Surrogate-model predictions

The first-neighbour pair formed by the Li_i defect and the N interstitial in monoclinic HfO2 was studied in estimated HSE06 (remark: shallow levels aren't counted), where its transition level above valence band (0/-2) equals 3.43 eV.
Within surrogate HSE06, a copper atom occupying a zirconium site next to a Ge_Zr substitution in monoclinic ZrO2 [P21/c] is found to have a fixed-charge binding energy for Cu_Zr(+1) + Ge_Zr(+1) → Cu_Zr–Ge_Zr(+2) of 0.44 eV.
An O_i interstitial beside substitutional Zr on the Ga sublattice in wurtzite GaN [P63mc] was studied in surrogate HSE06, where its binding energy of the complex formed via Zr_Ga(+1) + O_i(-2) → Zr_Ga–O_i(-1) equals 1.68 eV.
Within estimated HSE06, a single Co interstitial directly beside a single F interstitial in α-Al2O3 is found to have a binding energy (positive if they attract) (Co_i(+2) + F_i(0) → Co_i–F_i(+2)) of 0.99 eV.
Within surrogate HSE06, a Cu_i interstitial next to interstitial O in 4H-SiC [P63mc] is found to have a pair binding energy (Cu_i(+1) + O_i(0) → Cu_i–O_i(+1)) of 0.85 eV.
Vanadium at an interstitial site neighboring antimony at a substitutional site in c-Si was studied in estimated DFT-HSE06 (remark: shallow levels aren't counted), where its double donor level (2+/+) above Ev equals 0.63 eV.
Within ML-HSE06, a complex of a C_O substitution and a vacancy on the Ge site in rutile GeO2 (remark: shallow levels aren't counted) is found to have a transition level above valence band (-2/-4) of 3.65 eV.
An empty In lattice site with a vacancy left by a missing In atom as its nearest neighbour in crystalline InGaZnO4, with Ga and Zn ordered in rows was studied in ML-HSE06, where its complex binding energy, v_In(-2) + v_In(-2) → v_In–v_In(-4) equals -0.25 eV.
The first-neighbour pair formed by Cd occupying one In site and interstitial N in c-In2O3 was studied in ML-predicted HSE06, where its binding energy (attraction positive) for Cd_In(-1) + N_i(0) → Cd_In–N_i(-1) equals 0.26 eV.
The B_Al-Ni_i complex in wurtzite AlN [P63mc] was studied in ML-estimated HSE06, where its energy released by the reaction B_Al(0) + Ni_i(-1) + e⁻ → B_Al–Ni_i(-2) equals 0.95 eV.
Within surrogate HSE06, Li on Ga's site next to interstitial Ga in monoclinic Ga2O3 is found to have a binding energy (positive if they attract) (Fermi level at the host's own trapped hole's level) of 1.38 eV.
Ni on interstitial sites, q = +1 in diamond was studied in ML-predicted r2SCAN, where its energy barrier for diffusion (excluding formation) equals 0.41 eV.